Machine-learning estimates for possibly hypothetical materials:

ML-r2SCAN+rVV10 run on Cs6MnTe4 (P63mc) finished: distance to the next valence band of its spin = 0.00 eV
ML-r2SCAN+rVV10 run on Se14H26NiO6 (P-1) finished: distance to the next valence band of its spin = 0.16 eV
ML-r2SCAN+U run on GeFe3F9 (P21/m) finished: distance to the next valence band of its spin = 0.05 eV
ML-r2SCAN+U run on NaFe(SbO4)F (C2/c) finished: distance to the next valence band of its spin = 0.02 eV
ML-DFT-r2SCAN run on BaCaCuAuF9 (P-1) finished: distance to the next valence band of its spin = 0.33 eV
ML-r2SCAN+U+rVV10 run on VCr2F5 (P-1) finished: distance to the next valence band of its spin = 0.12 eV
ML-DFT-r2SCAN run on Cu3Te2O8(OH)2 (P-1) finished: distance to the next valence band of its spin = 0.08 eV
ML-r2SCAN+U run on CrIrF6 (R-3) finished: distance to the next valence band of its spin = 0.04 eV
ML-r2SCAN+U+rVV10 run on Cs2LiVCl6 (P-3m1) finished: distance to the next valence band of its spin = 0.01 eV
ML-r2SCAN+U run on TlYCo3O8 (C2/m) finished: distance to the next valence band of its spin = 0.09 eV
ML-DFT-r2SCAN run on praseodymium orthovanadate (Fd-3) finished: distance to the next valence band of its spin = 0.00 eV
ML-r2SCAN+U run on BaGa2MoO6 (P-6c2) finished: distance to the next valence band of its spin = 0.01 eV